Estimated by a model fitted to DFT

With surrogate r2SCAN+rVV10, we obtain for the Tl(0001)–Ta-terminated tungsten carbide-structured TaN(0001) interface (remark: this method has passed no lab check, and failed one on pairs that react) a work of interfacial separation per unit area of 2.5 J/m².
With surrogate r2SCAN+rVV10, we obtain for A15 W(110) on a Co2FeAl(110) substrate an interface separation energy of 4.7 J/m².